## Co in Mo at 500 K
ML-DFT (r2SCAN) results
free energy of segregation to grain boundaries: -1.07 eV

## largely disordered CrHf on amorphous ZrO2, interfacial oxygen 2 nm⁻²
ML-DFT (r2SCAN) results
remark: a learned potential made the glass; this method failed a lab check
effective work function: 3.52 eV

## Zr2Nb15Fe3Sn10Pt9 (P1, triclinic)
ML-r²SCAN+rVV10 results
estimated band gap: 0.00 eV

## 1L arsenene contacted by Bi(0001)
ML-r²SCAN+rVV10 with HSE06 band edges results
remark: this method failed a lab check
electron barrier: 0.52 eV

## Hf (I41/amd), dilute Sb solute
ML-DFT (r2SCAN) results
heat of solution from its element: -1.02 eV

## a-Se61As20Ge19
ML-r²SCAN with HSE06's shift results
remark: a learned potential made the glass; this method failed a lab check
estimated Tauc gap: 1.66 eV

## MgSc2Sn2S8 (C2, monoclinic)
ML-r²SCAN+U results
shear modulus: 28.2 GPa

## interface between amorphous Y2N3 and AlGaAs2
ML-r²SCAN with hybrid band edges results
remark: a learned potential made the glass; this method failed a lab check
electron barrier: -0.05 eV

## LaNdNi3 (Cmc21, orthorhombic)
ML-DFT (r2SCAN) results
formation energy: -0.26 eV per atom

## AlCr2VO6 (R3, rhombohedral), absolute temperature 300 K
ML-r²SCAN+U results
isotopically pure lattice thermal conductivity: 23.3 W/(m K)

## (110)-oriented AlIr2O6 surface (P42/mnm, tetragonal)
ML-DFT (r2SCAN) results
work function: 6.39 eV

## CuMgIn2Rh2O8 (Pm, monoclinic)
ML-DFT (r2SCAN) results
bulk modulus: 171 GPa

## I4mm Pb2ZrTiO6(110) [perovskite (100)] on Pnma TiSi(001)
ML-r²SCAN+rVV10 results
remark: this method failed a lab check
work of separation: 1.84 J/m²

## γ-AlO(OH) (Cmc21, orthorhombic)
ML-DFT (r2SCAN) results
electronic permittivity: 2.73

## Sr8AuO2 (C2/m)
ML-r²SCAN+rVV10 results
estimated band gap: 0.00 eV

## La2Pd2S5 (C2/m)
ML-r²SCAN+rVV10 results
estimated band gap: 0.40 eV

## Nb3Mn3Mg4 (Amm2, orthorhombic)
ML-DFT (r2SCAN) results
estimated band gap: 0.00 eV

## a-SiO2/a-HfO2 interface with Ta–Ba oxide interlayer (cation ratio 50:50)
ML-DFT (r2SCAN) results
remark: a learned potential made the glass; this method failed a lab check; the HfO2 is largely crystalline
threshold shift: -0.800 V

## C20H15Br2NO (P-1, triclinic)
ML-r²SCAN+rVV10 results
electron effective mass: 6.7 electron masses

## SrPdZnGe2 (I-4m2, tetragonal)
ML-DFT (r2SCAN) results
shear modulus: 41.2 GPa

## KSb4F13 (I4/m, tetragonal)
ML-r²SCAN+rVV10 results
hole mass: 6.1 m_e

## Mg11V4Mo3As6O30 (C2, monoclinic)
ML-r²SCAN+U results
hole mass: 16.6 m_e

## (110)-oriented IrSb surface (Fd-3m, cubic)
ML-RPBE results
adsorption energy of OH by RPBE: 0.48 eV

## Cu2SiSe3 (Cc, monoclinic), Ag_Cu center
ML-hybrid DFT (HSE06) results
remark: further charges may be stable
transition level above valence band (+1/0): 0.01 eV